ML estimates for materials that may not exist (not simulated directly).

trigonal ZnIrF6 (space group P-31c, no. 163) by ML-r2SCAN+U -> mean phonon frequency 281 cm^-1
TaBi12Te3Mo4Pd2O20 (space group P-1) by ML-DFT (r2SCAN) -> mean phonon frequency 252 cm^-1